Machine-learning estimates, not calculations

Compound & Functional & Remark & Result \\
\hline
film of lead(111) on orthorhombic perovskite-type calcium titanate (001) & estimated r2SCAN+rVV10 & this method failed a lab check: a work of adhesion's change between two substrates & interface separation energy 0.41 J/m^2 \\
P42/m PdS(001) on Pm-3m Mg3NF3(100) & estimated r2SCAN+rVV10 & - & work of separation per unit area 1.07 J/m^2 \\
film of palladium silicide (0001) (P-62m) on PrMg2(111) (Fd-3m) & estimated r2SCAN+rVV10 & - & work of separation per unit area 3.06 J/m^2 \\
film of platinum ditelluride (0001) (P-3m1) on La4Ti3O12(01-12) (R-3) & estimated r2SCAN+rVV10 & this method failed a lab check: work of separation & work of separation per unit area 0.43 J/m^2 \\
Fm-3m Cu(110) on Pm-3m NbRh3(110) & estimated r2SCAN+rVV10 & - & work of separation per unit area 3.85 J/m^2 \\
film of niobium phosphide (001) (I41md) on Si3Ge(210) (P-4m2) [diamond structure (310)] & estimated r2SCAN+rVV10 & this method failed a lab check: work of separation & work of separation per unit area 3.36 J/m^2 \\
film of calcium titanium silicate (100) (P21/c) on CaAgP(10-10) (P-62m) & estimated r2SCAN+rVV10 & - & work of separation per unit area 1.06 J/m^2 \\
film of NaInSe2(10-14) (R-3m) on strontium hafnate (101) (Pnma) & estimated r2SCAN+rVV10 & - & work of separation per unit area 1.02 J/m^2 \\
Pm-3m CsCl(100) on R-3 CaSnO3(10-14) & estimated r2SCAN+rVV10 & - & work of separation per unit area 0.64 J/m^2 \\
F-43m NiMnSb(111) on P63/mmc Na3As(0001) & estimated r2SCAN+rVV10 & this method failed a lab check: work of separation & work of separation per unit area 1.07 J/m^2 \\
film of dimolybdenum boride (211) (I4/mcm) on barium zirconate (110) (Pm-3m) & estimated r2SCAN+rVV10 & this method failed a lab check: work of separation & work of separation per unit area 1.83 J/m^2 \\
film of zirconium(10-11) (P63/mmc) on dimolybdenum nitride (101) (I41/amd) & estimated r2SCAN+rVV10 & - & work of separation per unit area 4.53 J/m^2 \\